Surrogate-model predictions

- CrSb(0001) with a Ni<sub>5</sub>Ge<sub>3</sub>(110) overlayer: surrogate r2SCAN+rVV10 work of separation 2.56 J/m²
- P-3m1 HfTe2(0001) on P212121 BaSiO3(001): surrogate r2SCAN+rVV10 (remark: this method failed a lab check: work of separation) work of separation 0.31 J/m²